Estimates for ideal, clean interfaces

ML-predicted r2SCAN+rVV10 gives Bi(0001) (R-3m)/GaS(0001) (P6₃/mmc) (remark: this method failed a lab check: work of separation) a separation work of 0.24 J/m2.
ML-predicted r2SCAN+rVV10 gives P6/mmm MgB2(10-10) on C2/m As2Te3(001) (remark: this method failed a lab check: work of separation) a separation work of 1.47 J/m2.